compound & theory & n-type Schottky barrier [eV] \\
\hline
CuZn (110)/fluorite-structured BaF2 (110) stack & ML-r2SCAN+rVV10 with HSE06 band edges & 3.7 \\
Pb (111)/pseudobrookite-structured Ta3N5 (110) stack & ML-r2SCAN+rVV10 with HSE06 band edges & 0.3 \\
Pt3Sn (111)/Hf-terminated orthorhombic perovskite-structured SrHfO3 (101) stack & ML-r2SCAN+rVV10 with HSE06 band edges & 3.2 \\
Al (111)/TiO2-terminated cubic perovskite-structured SrTiO3 (001) stack & ML-r2SCAN+rVV10 with HSE06 band edges & 0.1 \\
Au (001)/matlockite-structured LaOBr (001) stack & ML-r2SCAN+rVV10 with HSE06 band edges & 1.9 \\
Pt (111)/SiO2 (001) (α-cristobalite type) stack & ML-r2SCAN+rVV10 with HSE06 band edges & 4.1 \\
W (110)/rutile-structured MgF2 (110) stack & ML-r2SCAN+rVV10 with HSE06 band edges & 2.9 \\
Pb (111)/B-type pentoxide-structured Ta2O5 (111) stack & ML-r2SCAN+rVV10 with HSE06 band edges & 0.9 \\
Pd (001)/ilmenite-structured MgTiO3 (0001) stack & ML-r2SCAN+rVV10 with HSE06 band edges & 2.5 \\
Pt(111) on Ti-ended CaTiO3(010) (orthorhombic perovskite structure) & ML-r2SCAN+rVV10 with HSE06 band edges & 1.1 \\
TiN (001)/SrO-terminated cubic perovskite-structured SrTiO3 (001) stack & ML-r2SCAN+rVV10 with HSE06 band edges & 0.1 \\
In (101)/Al2O3 (01−12) (corundum type) stack & ML-r2SCAN+rVV10 with HSE06 band edges & 3.7 \\
Nb (110)/orthorhombic perovskite-structured CaTiO3 (100) stack & ML-r2SCAN+rVV10 with HSE06 band edges & 0.0 \\
Ag(111) on Li3PO4(010) (lithiophosphate structure) & ML-r2SCAN+rVV10 with HSE06 band edges & 4.5 \\
Cr (110)/rock salt-structured SrO (001) stack & ML-r2SCAN+rVV10 with HSE06 band edges & 1.6 \\
RuAl (110)/fluorite-structured CaF2 (111) stack & ML-r2SCAN+rVV10 with HSE06 band edges & 3.6 \\
Cu(001) on Li3PO4(010) (lithiophosphate structure) & ML-r2SCAN+rVV10 with HSE06 band edges & 4.1 \\
CuZn (110)/rock salt-structured MgO (001) stack & ML-r2SCAN+rVV10 with HSE06 band edges & 4.0 \\
Ga (010)/cubic perovskite-structured KTaO3 (110) stack & ML-r2SCAN+rVV10 with HSE06 band edges & -0.4 \\
Ir (111)/SiC (110) (zinc blende type) stack & ML-r2SCAN+rVV10 with HSE06 band edges & 0.9 \\
Ru (0001)/scheelite-structured CaWO4 (112) stack & ML-r2SCAN+rVV10 with HSE06 band edges & 1.5 \\
AgMg (110)/rock salt-structured LiF (001) stack & ML-r2SCAN+rVV10 with HSE06 band edges & 5.0 \\
Au (001)/Ca-terminated orthorhombic perovskite-structured CaZrO3 (010) stack & ML-r2SCAN+rVV10 with HSE06 band edges & 2.8 \\
CoAl (110)/Zr-terminated orthorhombic perovskite-structured CaZrO3 (010) stack & ML-r2SCAN+rVV10 with HSE06 band edges & 2.2 \\
Pd (001)/K2NiF4-structured Sr2TiO4 (001) stack & ML-r2SCAN+rVV10 with HSE06 band edges & 1.3 \\
Ag (111)/BaO-terminated cubic perovskite-structured BaZrO3 (001) stack & ML-r2SCAN+rVV10 with HSE06 band edges & 2.5 \\
Al3Sc (111)/TiO2-terminated cubic perovskite-structured SrTiO3 (001) stack & ML-r2SCAN+rVV10 with HSE06 band edges & 0.1 \\
Na (110)/fluorite-structured PbF2 (111) stack & ML-r2SCAN+rVV10 with HSE06 band edges & 1.1 \\
Ga (010)/litharge-structured SnO (001) stack & ML-r2SCAN+rVV10 with HSE06 band edges & -0.2 \\
Sn (100)/berlinite-structured GaPO4 (01−12) stack & ML-r2SCAN+rVV10 with HSE06 band edges & 2.4 \\
Ag (001)/Zr-terminated orthorhombic perovskite-structured CaZrO3 (010) stack & ML-r2SCAN+rVV10 with HSE06 band edges & 2.2 \\
Ag (111)/β-YF3-structured YF3 (010) stack & ML-r2SCAN+rVV10 with HSE06 band edges & 3.8 \\